# Learned estimates of DFT results for real and hypothetical materials (not simulated directly)

At the ML-DFT-HSE06 level, a v_Sn center in barium strontium tin phosphide (BaSr2Sn6P6) (space group Pnma) (remark: further charges may be stable) shows a transition level above valence band (+1/0) of 0.26 eV. According to ML-DFT-HSE06, BaTaNbN4 (space group P-1) has an electronic permittivity of 5.26.